Approximate values from a learned model for known or invented materials (not simulated directly)

Al2Zn6GaAg2Pt in P-6m2; ML-DFT-r2SCAN; plasma frequency: 5.9 eV
Co6CuNi in R-3m; ML-r2SCAN, from the Fermi surface; mean plasma frequency: 6.8 eV
Y6InSb2Te3 in C2/m; ML-r2SCAN+rVV10; plasma frequency: 2.8 eV
SrMg3Ge2 in Pnma; ML-DFT-r2SCAN; plasma frequency: 1.2 eV